Rough figures, taken from calculations and perturbed at random.

For reference, the approximate r2SCAN E(3−/4−) - E_VBM for a N–vacancy defect pair (N_O–Va_Al) in rhombohedral LaAlO3 (R-3c) is about 2.1 eV.
System: a W–vacancy defect pair (W_Hf–Va_O) in ordered Hf0.5Zr0.5O2 (Pc, ordered arrangement of the alloy atoms); functional: approximate PBE0; E(4+/3+) - E_VBM: about 3.6 eV.
Going by approximate PBE0, the E(0/1−) - E_VBM for a Ta–H defect pair (Ta_Zr–H_i) in baddeleyite (ZrO2) should be 5.09 eV.
In the case of a S–vacancy defect pair (S_O–Va_O) in baddeleyite-type HfO2 (remark: S_O–v_O(+6) is lower with its parts further apart; S_O–v_O(+6) has rearranged away from the named sites; S_O–v_O(+6) may not be converged; the host may rearrange around S_O–v_O(+6); a level of S_O–v_O may be missing), the E(6+/4+) - E_VBM from approximate PBE0 is 0.3 eV.
Density functional theory with approximate HSE06 puts the E(3+/2+) - E_VBM for an Y–vacancy defect pair (Y_Al–Va_O) in corundum (Al2O3) (remark: a lower state of Y_Al–v_O(+3) may be missing) at about 0.49 eV.
The approximate PBE0 E(1+/0) - E_VBM for a Ga dopant on an In site (Ga_In) in bixbyite In2O3 is 1.3 eV.
For the E(0/1−) - E_VBM of C on N's site next to O on N's site in β-Si3N4 (P63/m) (remark: C_N–O_N(-1) has rearranged away from the named sites; the host may rearrange around C_N–O_N(-1)), approximate r2SCAN yields 3.7 eV.
When La on Hf's site next to Sc on Hf's site in HfZrO4 (Pc, an ordered alloy) (remark: the host may rearrange around La_Hf–Sc_Hf(0)) is treated with approximate r2SCAN, the E(0/2−) - E_VBM is about 0.9 eV.
This section concerns a Be–H defect pair (Be_Ga–H_i) in monoclinic Ga2O3, whose E(1+/0) - E_VBM in approximate r2SCAN is -0.2 eV.
For the E(1+/1−) - E_VBM of an As–S defect pair (As_Ga–S_As) in As1 Ga1 (remark: at or just beyond a band edge in HSE06), approximate r2SCAN yields 1.01 eV.
